To the reader: each result here is what a machine-learned model estimates the named functional would give, not a calculation or measurement. Some random noise has been added.

For the association energy for neutral defects (positive = bound) of lithium substituting for cadmium paired with an interstitial fluorine atom in zinc-blende CdTe (#216), estimated HSE yields 0.43 eV.
In this work, the binding energy (positive if they attract) (between neutral defects) for a Va_Ga-Ca_In pair in CuAu-type InGaAs₂ (ordered alloy structure) at the estimated HSE level is 1.0 eV.
In the case of the (Sb_O + Mo_Ti) complex in rutile TiO2, the binding energy of the complex (positive = bound) for neutral defects from estimated HSE is -0.40 eV.
Method: estimated HSE; property: binding energy (positive if they attract) (between neutral defects); structure: Na at an interstitial site neighboring C replacing O in beta-Ga₂O₃; value: 0.8 eV.
The binding energy (positive if they attract) (between neutral defects) that estimated HSE assigns to the carbon-sodium pair (C_P–Na_Ga) in GaP is 0.6 eV.
With exchange and correlation described by estimated HSE, the complex binding energy (neutral pair from neutral constituents, isolated defects minus complex) for the Ru_Al–N_O center in alpha-aluminum(III) oxide is 1.27 eV.
Entry for the lithium–chlorine complex (Li$_{Be}$–Cl$_{O}$) in wurtzite BeO (No. 186): estimated HSE complex binding energy (neutral pair from neutral constituents, isolated defects minus complex) = 7.0 eV.
The predicted binding energy (positive if they attract) (between neutral defects) for a vacancy–Au defect pair (V(Si)–Au(i)) in zircon (ZrSiO4), using estimated HSE, is 8.19 eV.
With estimated HSE, the complex binding energy for neutral defects (energy released on pairing) for a substitutional P impurity at the O site paired with a substitutional Bi impurity at the O site in quartz (silica) (P3_221, trigonal) is 1.5 eV.
Going by estimated HSE, the pairing energy for neutral defects (energy cost of separating the pair) for a carbon–selenium defect pair ($\mathrm{C_{O}}$–$\mathrm{Se_{O}}$) in corundum (Al$_{2}$O$_{3}$) should be 1.5 eV.
According to estimated HSE, the E_b (neutral defects, isolated defects minus complex) for a nearest-neighbor Hf_i–Ni_i pair in zinc-blende ZnSe (F-43m, #216) equals 1.2 eV.
Question: For a pair made of Ta at an interstitial site and a Cd-for-Zn substitution (Ta_i–Cd_Zn) in OZn, what is the binding energy for neutral pair from neutral constituents (positive = bound) in estimated HSE? Answer: about 0.7 eV.
The estimated HSE number for the binding energy of the complex for neutral pair from neutral constituents (positive means attraction) of the N-Br pair (NO–BrO) in alpha-quartz SiO2 (P3221) is about 4.9 eV.
With exchange and correlation described by estimated HSE, the binding energy (positive if they attract) (between neutral defects) for the Mn interstitial next to a substitutional Pt impurity at the N site in sinoite (disilicon dinitride oxide) is 2.78 eV.
This section concerns Pt on In's site next to Si on In's site in bixbyite In2O3 (Ia-3), whose E_bind (isolated defects minus complex) for neutral pair from neutral constituents in estimated HSE is about -0.5 eV.
The estimated HSE value of the pair binding strength (energy by which the neutral pair lies below its separate neutral constituents) for Ru at a site normally held by W adjacent to an added Cl atom on top of the layer in 1L WS2 is about 1.1 eV.
Result for a complex of an O interstitial and a H interstitial in rock salt MgO, estimated HSE level, binding energy of the complex (neutral defects, isolated defects minus complex): about 4.7 eV.
